Estimates from a network trained on simulations (not simulated directly).

compound  space group  case  method  remark  result
melt-quenched amorphous La0.87Mg0.09Sr0.04O1.31N0.084  -  -  ML-r2SCAN+rVV10  a learned potential made the glass  mass density 6.0 g cm⁻³
ZnBe2Te3  #186  (10-10)-oriented surface, from the bulk band edges  ML-hybrid DFT (HSE06)  -  ionization potential (IP) 5.5 eV
RbTiCeS4  #11  -  ML-DFT (r2SCAN)  -  predicted energy gap 0.7 eV
Ag2ZnSiS4(010)/Ag2BaS2(0001) junction  -  -  ML-r2SCAN+rVV10  this method failed a lab check  W_sep 0.6 J m-2
SrTbSi  #11  -  ML-DFT (r2SCAN)  4f levels left out  predicted energy gap 0.0 eV
lithium peroxide  #194  interstitial lithium (Li_i) diffusion, ion charge: 1, path: the easiest  ML-r2SCAN on a learned potential's paths  -  E_mig 0.4 eV
Ba5(BO3)3F  C2221  -  ML-DFT (r2SCAN)  -  electronic contribution to the dielectric constant 3.1
Sc2Mg3Co2  Cmmm  -  ML-DFT (r2SCAN)  -  bulk modulus 57 GPa
Ru2WO7  #4  O_i  ML-hybrid DFT (HSE06)  further charges may be stable  (+/0) CTL above the VBM 0.7 eV
rhenium  #194  dilute solid solution of zinc  ML-DFT (r2SCAN)  -  E_sol relative to the pure solute element 0.7 eV
ordered W0.25Mo0.75Se2  #187  for T = 300 K  ML-r2SCAN+rVV10  -  isotopically pure lattice thermal conductivity 37 W/m·K
InGaAs (In fraction 0.8125)/In0.625Al0.375As0.4375P0.5625 heterostructure, pseudomorphic on In0.4375Ga0.5625As(001)  -  -  ML-HSE06 with spin–orbit coupling  this method failed a lab check  valence band offset ΔE_v (positive if lower in In0.625Al0.375As0.4375P0.5625) 0.5 eV
ErYO2(SeO4)  #15  -  ML-DFT (r2SCAN)  -  static dielectric constant 13
nickel(111)/1L molybdenum diselenide junction  -  -  ML-r2SCAN+rVV10  -  energy per unit area to separate the interface into unrelaxed slabs 1.2 J m-2
RbVO(P2O7)  P21/c  -  ML-r2SCAN+U+rVV10  -  modulus of rigidity (G) 20 GPa
BaRh2Ga  #166  -  ML-DFT (r2SCAN)  -  E_f -0.5 eV per atom